Within ML-DFT-r2SCAN, crystalline Pd on amorphous HfSiO4 with 4.5 O/nm² between them (remark: a learned potential made the glass) is found to have a work of separation W_sep without relaxation of 1.09 J m⁻².
Within ML-DFT-r2SCAN, NaRbTi2H2F12 in C2/c is found to have a bulk modulus B_0 of 18.3 GPa.
the cubic Pd16S7(110)/bixbyite Lu2O3(110) interface was studied in ML-r²SCAN+rVV10 with HSE06 band edges (remark: this method failed a lab check), where its Schottky barrier height for electrons equals 2.90 eV.
A scandium monovacancy (V_{Sc}) in ScN in F-43m was studied in ML-r²SCAN with HSE06 band edges (remark: further charges may be stable), where its (0/−) level relative to the valence band maximum equals 1.49 eV.
glassy SiO2-HfO2-MgO (molar ratio 44:42:14) was studied in ML-r²SCAN with HSE06's shift (remark: a learned potential made the glass; this method failed a lab check), where its estimated optical band gap E_g from the Tauc plot equals 6.02 eV.
Cu(001) on CaF2(110) (fluorite structure) was studied in ML-r²SCAN+rVV10 with HSE06 band edges, where its Schottky barrier height for electrons equals 4.24 eV.
Within ML-r²SCAN+rVV10, a neutral aluminum monovacancy (V_{Al}) in Al2GeS in I-42d (Al-rich) is found to have a formation enthalpy of 2.43 eV.
β-Al0.5In0.25Ga1.25O3/β-Al1.25In0.25Ga0.5O3 on β-Al1.5In0.5O3(001) was studied in an ML model of a dielectric-dependent hybrid+SOC (remark: this method failed a lab check), where its valence band lineup (first layer measured from the second layer) equals 0.29 eV.
monolayer TiS3 on PdTe2 was studied in ML-r²SCAN+rVV10, where its ideal work of separation (unrelaxed) equals 0.32 J m⁻².
crystalline Mo3Ag on amorphous HfO2 with 7 O/nm² between them was studied in ML-DFT-r2SCAN (remark: a learned potential made the glass; this method failed a lab check), where its WF_eff equals 4.62 eV.
Within ML-DFT-HSE06, Sn2GeS3 in Pnma is found to have an estimated band gap of 1.22 eV.
NaBe4Si7N8(010) in Cc was studied in ML-DFT-r2SCAN, where its VBM depth below vacuum equals 4.36 eV.